Machine-learning estimates, not calculations

R-3c GaF3(0001) on P63/mmc WS2(0001) was studied in estimated r2SCAN+rVV10, where its work of separation equals 0.17 J/m².

Within estimated r2SCAN+rVV10, baddeleyite-type ZrO$_2$(001) with a Sr(111) overlayer (remark: this method failed a lab check: a work of adhesion's change between two substrates) is found to have a work of separation of 1.41 J/m².

Si(111) covered by RbErS$_2$(0001) was studied in estimated r2SCAN+rVV10, where its work of separation equals 0.42 J/m².

Within estimated r2SCAN+rVV10, Te(10$\bar{1}$0) covered by Zr$_2$Ni(101) (remark: this method failed a lab check: work of separation) is found to have a work of separation of 3.38 J/m².

Within estimated r2SCAN+rVV10, BeAl$_2$O$_4$(100) covered by WSe$_2$(0001) is found to have a work of separation of 0.53 J/m².

Ti$_2$AlN(10$\bar{1}$0) covered by In(101) was studied in estimated r2SCAN+rVV10, where its work of separation equals 1.7 J/m².

Within estimated r2SCAN+rVV10, Ni$_2$In$_3$(01$\bar{1}$1) covered by WTe$_2$(001) is found to have a work of separation of 0.73 J/m².

Im-3m W(100) on I4/mmm Ba3In2O6(001) was studied in estimated r2SCAN+rVV10 (remark: this method failed a lab check: work of separation), where its work of separation equals 2.16 J/m².

P63/mmc AuSn(0001) on R-3c Cr2O3(0001) was studied in estimated r2SCAN+rVV10 (remark: this method failed a lab check: work of separation), where its work of separation equals 1.41 J/m².

Ti$_6$O(10$\bar{1}$0) covered by Mo$_3$Ga(100) was studied in estimated r2SCAN+rVV10, where its work of separation equals 4.89 J/m².

SrTa$_4$O$_{11}$(10$\bar{1}$2) covered by Ti$_5$Al$_2$C$_3$(0001) was studied in estimated r2SCAN+rVV10 (remark: this method failed a lab check: work of separation), where its work of separation equals 2.97 J/m².

P4/nmm CuMnAs(001) on Cmcm TiSi2(010) was studied in estimated r2SCAN+rVV10, where its work of separation equals 3.28 J/m².

Pnnm NiSb2(101) on Fm-3m Rh(110) was studied in estimated r2SCAN+rVV10, where its work of separation equals 3.18 J/m².

Fm-3m ScS(100) on Pm-3m Ba3SnO(100) was studied in estimated r2SCAN+rVV10, where its work of separation equals 1.22 J/m².

Ca$_3$WO$_6$(010) covered by KAuO$_2$(001) was studied in estimated r2SCAN+rVV10, where its work of separation equals 0.33 J/m².

Within estimated r2SCAN+rVV10, cubic GeTe(110) covered by Tl(10$\bar{1}$1) (remark: this method failed a lab check: work of separation) is found to have a work of separation of 0.63 J/m².